Neural-network predictions for known or invented materials (not simulated directly):

When LuVO3 perovskite is calculated with ML-PBEsol+U, the birefringence is 0.073.